YLu2ScO6 in Cmcm, orthorhombic | ML-r2SCAN | elastic shear modulus: 76 GPa
Pt8Zn(100) in I4/mmm, tetragonal | ML-r2SCAN | surface energy γ: 1.98 J m-2
Ba2CaSbP in Cmc21 | ML-r2SCAN and r2SCAN+rVV10 | total (electronic + ionic) dielectric constant: 15.9
amorphous As65Mg35 oxide | ML-r2SCAN (remark: a learned potential made the glass) | estimated Eg including tail states: 3.34 eV